Machine-learning estimates, not calculations

wurtzite GaN (P6_3mc, hexagonal), complex formed by phosphorus on the gallium site and lithium in an interstitial position by ML-predicted HSE06 (remark: shallow levels aren't counted) -> transition level above valence band (+3/+1) 2.27 eV
c-Si, complex formed by bismuth at a substitutional site and magnesium at a substitutional site by ML-predicted HSE06 (remark: shallow levels aren't counted) -> transition level below conduction band (+1/0) 0.92 eV
4H-SiC (P6_3mc, hexagonal), complex formed by magnesium on the silicon site and fluorine in an interstitial position by surrogate HSE06 (remark: shallow levels aren't counted) -> transition level above valence band (-1/-3) 2.28 eV
cubic ZnS, complex formed by phosphorus on the sulfur site and yttrium on the zinc site by estimated HSE06 (remark: shallow levels aren't counted) -> transition level above valence band (+1/0) 0.37 eV
baddeleyite-type HfO2, complex formed by zirconium on the hafnium site and manganese in an interstitial position by surrogate HSE06 (remark: shallow levels aren't counted) -> transition level above valence band (+4/+3) 1.45 eV
HfZrO4 (Pc), P on Hf's site next to W on Hf's site, an ordered alloy by ML-HSE06 -> binding energy (positive if they attract) (P_Hf(-3) + W_Hf(-3) → P_Hf–W_Hf(-6)) -0.5 eV
sapphire (Al2O3), complex formed by germanium on the aluminum site and antimony on the aluminum site by ML-predicted HSE06 -> binding energy (positive if they attract) (between neutral defects) 0.46 eV
wurtzite ZnO, complex formed by fluorine on the oxygen site and interstitial oxygen by ML-estimated HSE06 -> binding energy (positive if they attract) (F_O(+1) + O_i(0) → F_O–O_i(+1)) 0.17 eV
zinc-blende InP, complex formed by a phosphorus antisite on the indium site and scandium on the indium site by ML-predicted HSE06 -> binding energy (positive if they attract) (between neutral defects) 0.15 eV
β-Si3N4 (P6_3/m, hexagonal), complex formed by aluminum on the silicon site and vanadium in an interstitial position by ML-predicted HSE06 -> binding energy (positive if they attract) (Al_Si(-1) + vanadium_i(0) → Al_Si–vanadium_i(-1)) 0.21 eV
In2O3 (Ia-3), Fe migration by the interstitial mechanism, bixbyite, charge 0 by estimated HSE06 -> migration barrier 0.75 eV
cubic GaP, complex formed by beryllium on the gallium site and a phosphorus vacancy defect by ML-estimated HSE06 (remark: shallow levels aren't counted) -> transition level above valence band (+2/0) 0.48 eV
zinc-blende BAs, complex formed by tin on the boron site and an arsenic vacancy defect by surrogate HSE06 -> binding energy (positive if they attract) (Sn_B(+1) + v_As(-1) → Sn_B–v_As(0)) 2.86 eV
monoclinic ZrO2 (P2_1/c, monoclinic), complex formed by potassium on the zirconium site and copper in an interstitial position by ML-predicted HSE06 -> binding energy (positive if they attract) (K_Zr(+1) + Cu_i(+2) → K_Zr–Cu_i(+3)) -0.2 eV
2H-MoS2 (P6_3/mmc, hexagonal), complex formed by tin on the molybdenum site and zirconium on the molybdenum site by ML-predicted HSE06 -> binding energy (positive if they attract) (Sn_Mo(-1) + Zr_Mo(-2) → Sn_Mo–Zr_Mo(-3)) -0.69 eV
wurtzite AlN (P63mc), As on N's site next to Ge on Al's site by estimated HSE06 (remark: shallow levels aren't counted) -> transition level above valence band (+3/+2) 0.04 eV